Formula & Symmetry & Method & Remark & Result \\
\hline
RhK₃F₆ & Fm3̄m & ML-r2SCAN+rVV10 & - & predicted bandgap 2.83 eV \\
a-Ti₀.₇Nb₀.₃O₂.₁₅/InP & - & ML-r2SCAN with hybrid band edges & a learned potential made the glass; this method failed a lab check & electron tunneling barrier 1.26 eV \\
Cu₂VLa & Cmcm & ML-r²SCAN & without LO-TO splitting & maximum zone-center phonon frequency (no LO-TO splitting) 236 1/cm \\
non-crystalline calcium silicon oxynitride (Si/(Ca+Si) = 0.49, N/(N+O) = 0.18) & - & ML-r2SCAN+rVV10 & a learned potential made the glass & ρ 2.89 g cm⁻³ \\